Machine-learning estimates, not calculations

Compound & Theory & Remark & Result \\
\hline
Ti3AlN (110)/ZrGeTe4 (010) interface & ML-r2SCAN+rVV10 & this method failed a lab check: work of separation & interface separation energy 2.42 J/m2 \\
P63/mmc Zn(0001) on Amm2 BaTiO3(010) & ML-r2SCAN+rVV10 & this method failed a lab check: work of separation & interface separation energy 0.68 J/m2 \\
LaMg (110)/Ni2Ge (101) interface & ML-r2SCAN+rVV10 & - & interface separation energy 2.76 J/m2 \\
Immm V3B4(001) on Fd-3m Ge(110) & ML-r2SCAN+rVV10 & this method failed a lab check: work of separation & interface separation energy 3.79 J/m2 \\
HoMg (110)/Hf2Ge (112) interface & ML-r2SCAN+rVV10 & - & interface separation energy 2.66 J/m2 \\
P63/mmc Zn(10-10) on P213 CoSi(111) & ML-r2SCAN+rVV10 & - & interface separation energy 2.84 J/m2 \\
tetragonal HfO2 (100)/TiCoSb (110) interface & ML-r2SCAN+rVV10 & - & interface separation energy 1.78 J/m2 \\
Al (001)/Ti2N (110) interface & ML-r2SCAN+rVV10 & this method has passed no lab check, and failed one on pairs that react & work of interfacial separation per unit area 3.15 J/m2 \\
TaN (10-10) (P-62m)/Ti5Si3 (10-10) interface & ML-r2SCAN+rVV10 & - & interface separation energy 4.5 J/m2 \\
Pnma CoB(001) on P63/mmc WB2(10-12) & ML-r2SCAN+rVV10 & - & interface separation energy 4.12 J/m2 \\
I4/mcm Hf2Si(211) on Fm-3m Na2Se(110) & ML-r2SCAN+rVV10 & this method failed a lab check: work of separation & interface separation energy 1.11 J/m2 \\
TaSi2 (10-11)/Pb (111) interface & ML-r2SCAN+rVV10 & - & interface separation energy 1.66 J/m2 \\